Machine-learning estimates for known or invented materials (not calculations).

| formula | method | remark | metal gate effective work function [eV] |
|---|---|---|---|
| Ba$_3$Ni on top of HfO$_2$ | ML-DFT (r2SCAN) | a learned potential made the glass; this method failed a lab check | 3.24 |
| Bi$_3$W on top of Al$_2$O$_3$ | ML-DFT (r2SCAN) | a learned potential made the glass; this method failed a lab check | 4.33 |